Rough figures, taken from calculations and perturbed at random

Q: What does approximate r2SCAN give for Si_Zr + V_Zr complex in the -4 charge state in ZrO2 [P21/c] (monoclinic)?
A: The kinetic barrier to long-range diffusion (within the (0 1 -1) plane) is 4.42 eV.

Q: What does approximate HSE06 give for a titanium atom occupying an aluminum site in α-Al2O3?
A: The energy of the 0/-1 transition above the valence band top is 6.18 eV.

Q: What does approximate HSE06 give for Zn on Sc moving with a neighbouring V_Sc, q = -4 in Sc2O3 [Ia-3] (bixbyite) (remark: The guest and the vacancy have formal charges of one sign, so they may repel, and be kept together only by the definition)?
A: The activation energy for migration (in all three dimensions) is 3.01 eV.

Q: What does approximate HSE06 give for interstitial Pt in the 0 charge state in CdTe [F-43m] (zinc-blende)?
A: The migration energy (in all three dimensions) is 1.13 eV.

Q: What does approximate HSE06 give for the Mg_Zn substitutional defect and an interstitial F atom on neighbouring sites in crystalline InGaZnO4, with Ga and Zn ordered in rows (remark: Mg_Zn–F_i can rearrange into a lower defect; F_i can rearrange into a lower defect)?
A: The reaction energy gain for Mg_Zn(0) + F_i(0) → Mg_Zn–F_i(0) is 0.74 eV.

Q: What does approximate HSE06 give for the nearest-neighbour configuration of S substituting for C and a single C vacancy in 4H-SiC?
A: The binding energy at E_F = mid-gap is 0.88 eV.

Q: What does approximate HSE06 give for a Mg vacancy beside a F_O substitution in MgO [Fm-3m]?
A: The binding energy of the complex formed via F_O(+1) + v_Mg(-2) → F_O–v_Mg(-1) is 1.28 eV.

Task: estimate the approximate HSE06 result for the 1NN complex of the Nb-on-Hf substitution with a single H interstitial in monoclinic HfO2 [P21/c].
Answer: thermodynamic charge transition level (-1/-2) from the valence band 4.41 eV